ML-r2SCAN gives the (110) surface of Ru5Au (Cmmm) a specific surface energy of 2.31 J/m2.

ML-r2SCAN gives the MgRh4Li4(10-12) surface (P-3m1) a specific surface energy of 1.25 J/m2.

ML-r2SCAN gives the (201) facet of bismuth diselenide (BiSe2) (Pa-3) a specific surface energy of 0.21 J/m2.

ML-r2SCAN+rVV10 gives the W7Pd2(001) surface (I4/mmm) a specific surface energy of 2.33 J/m2.